At the ML-r2SCAN+U level, monoclinic Ni3TeO8 (P2) shows a transverse sound speed of 3.8 km/s. According to ML-r2SCAN meta-GGA, CaRhZn6 (P4/mmm) has a reflectance (550 nm) of 70 %. At the ML-r2SCAN meta-GGA level, hexagonal RhLa2Al6 (P-62m) shows a resistivity times mean free path along best axis of 20 ×10⁻¹⁶ Ω m². At the ML-r2SCAN+rVV10 level, rhombohedral Ge8CuAu3 (R-3m) shows a longitudinal sound speed of 3.7 km/s. According to ML-r2SCAN+U, orthorhombic CaMo2O4 (Pmmn) has an elastic constant (C12) of 65 GPa. At the ML-r2SCAN+rVV10 level, Ba2SrLiSeS2 (C2) shows a gap slope with pressure of -43 meV/GPa. According to ML-r2SCAN shifted to the HSE06 gap, Tl2PtOsS6 (P21/c) has an onset of direct absorption at 10 per μm of 1.5 eV. At the ML-r2SCAN meta-GGA level, NbMoNi4 (C2/m) shows a largest spin moment within a sphere of 0.3 μB.